ML-r2SCAN meta-GGA gives BaAl4O7 (Pmn21) a cohesive energy of 6.32 eV/atom. ML-r2SCAN meta-GGA predicts that AlZnMoW (F-43m) has a cohesive energy of 4.55 eV/atom. ML-r²SCAN+rVV10 predicts that CsCaCdCl5 (C2/c) has a cohesive energy of 3.52 eV/atom. ML-r²SCAN+rVV10 predicts that Ca9O2S7 (P21) has a cohesive energy of 5.15 eV/atom. ML-r2SCAN meta-GGA predicts that Mo3CrPdN (R-3m) has a cohesive energy of 5.06 eV/atom. ML-r2SCAN meta-GGA gives Rb2La2Ga2O7 (P-3m1) a cohesive energy of 5.29 eV/atom. ML-r²SCAN+rVV10 predicts that Ti4MnSb5PAu2 (P4/nmm) has a cohesive energy of 4.19 eV/atom. ML-r2SCAN meta-GGA predicts that Ta4Rh5Ga (Pmmm) has a cohesive energy of 6.76 eV/atom. ML-r2SCAN meta-GGA gives Nb5RaPt4 (P4/mmm) a cohesive energy of 6.22 eV/atom. ML-r2SCAN meta-GGA predicts that Sc3IrRu2As3 (P-4m2) has a cohesive energy of 5.50 eV/atom. ML-r2SCAN meta-GGA gives Ga2MoN4 (P-42m) a cohesive energy of 4.66 eV/atom. ML-r2SCAN meta-GGA predicts that Y4IrAlGe4 (C2/m) has a cohesive energy of 5.22 eV/atom. ML-r2SCAN meta-GGA predicts that ScMn (P4/mmm) has a cohesive energy of 3.63 eV/atom. ML-r2SCAN meta-GGA gives Eu3VFe4GeC8 (Cmcm) a cohesive energy of 5.69 eV/atom. ML-r²SCAN+rVV10 gives Cs3Ge2I7 (I4/mmm) a cohesive energy of 2.77 eV/atom. ML-r2SCAN meta-GGA gives LaGe3 (Pm-3m) a cohesive energy of 4.30 eV/atom. ML-r2SCAN meta-GGA gives Hf2Sb2H (P-4m2) a cohesive energy of 4.52 eV/atom. ML-r2SCAN meta-GGA predicts that HfSi12B6 (R-3m) has a cohesive energy of 5.23 eV/atom. ML-r²SCAN+rVV10 predicts that ScCo3Ge2 (C2/m) has a cohesive energy of 4.93 eV/atom. ML-r2SCAN meta-GGA gives Ba6InSn2Bi6 (P4/mbm) a cohesive energy of 3.21 eV/atom. ML-r2SCAN meta-GGA predicts that Pt2HfAl (C2/m) has a cohesive energy of 6.51 eV/atom. ML-r2SCAN meta-GGA predicts that Nb3Au4N2 (P63/mmc) has a cohesive energy of 5.33 eV/atom. ML-r2SCAN meta-GGA gives Mg5Ge3(CN2)2N6 (R-3m) a cohesive energy of 4.82 eV/atom. ML-r2SCAN meta-GGA gives Mn3SnAs2S2 (P-4m2) a cohesive energy of 3.65 eV/atom.